Values estimated by a neural network.

Within ML-HSE06 + SOC, In0.75Ga0.25As/GaAs0.0625Sb0.9375 on InP(001) (remark: this method failed a lab check) is found to have an electron barrier from In<sub>0.75</sub>Ga<sub>0.25</sub>As into GaAs<sub>0.0625</sub>Sb<sub>0.9375</sub> of 0.9 eV.
Within ML-HSE06 + SOC, a Si<sub>0.25</sub>Ge<sub>0.75</sub>/Si<sub>0.875</sub>Sn<sub>0.125</sub> heterostructure, (001) orientation, at the in-plane lattice constant of Si<sub>0.5</sub>Ge<sub>0.5</sub> (remark: this method failed a lab check) is found to have an electron barrier from Si<sub>0.25</sub>Ge<sub>0.75</sub> into Si<sub>0.875</sub>Sn<sub>0.125</sub> of -0.3 eV.
In0.75Ga0.25As0.9375P0.0625/CdS0.9375Te0.0625 on GaAs(110) was studied in ML-HSE06 + SOC (remark: this method failed a lab check), where its electron barrier from In<sub>0.75</sub>Ga<sub>0.25</sub>As<sub>0.9375</sub>P<sub>0.0625</sub> into CdS<sub>0.9375</sub>Te<sub>0.0625</sub> equals 0.0 eV.
GaAs0.125Sb0.875/In0.875Ga0.125As0.6875P0.3125 on InAs0.125P0.875(001) was studied in ML-HSE06 + SOC (remark: this method failed a lab check), where its electron barrier from GaAs<sub>0.125</sub>Sb<sub>0.875</sub> into In<sub>0.875</sub>Ga<sub>0.125</sub>As<sub>0.6875</sub>P<sub>0.3125</sub> equals -0.7 eV.
In0.125Al0.875N/In0.1875Ga0.8125N on ZnO(0001) was studied in ML-HSE06 + SOC (remark: this method failed a lab check), where its electron barrier from In<sub>0.125</sub>Al<sub>0.875</sub>N into In<sub>0.1875</sub>Ga<sub>0.8125</sub>N equals -1.1 eV.
a Zn<sub>0.1875</sub>Cd<sub>0.8125</sub>Se/In<sub>0.5625</sub>Al<sub>0.4375</sub>As heterostructure, (001) orientation, at the in-plane lattice constant of Zn<sub>0.125</sub>Cd<sub>0.875</sub>Se was studied in ML-HSE06 + SOC (remark: this method failed a lab check), where its electron barrier from Zn<sub>0.1875</sub>Cd<sub>0.8125</sub>Se into In<sub>0.5625</sub>Al<sub>0.4375</sub>As equals 0.3 eV.
Within ML-HSE06 + SOC, a MgS<sub>0.9375</sub>Se<sub>0.0625</sub>/AlSb heterostructure, (001) orientation, at the in-plane lattice constant of InP (remark: this method failed a lab check) is found to have an electron barrier from MgS<sub>0.9375</sub>Se<sub>0.0625</sub> into AlSb of 0.0 eV.
an In<sub>0.125</sub>Al<sub>0.625</sub>Ga<sub>0.25</sub>N/AlN heterostructure, (0001) orientation, at the in-plane lattice constant of GaN was studied in ML-HSE06 + SOC (remark: this method failed a lab check), where its electron barrier from In<sub>0.125</sub>Al<sub>0.625</sub>Ga<sub>0.25</sub>N into AlN equals 1.1 eV.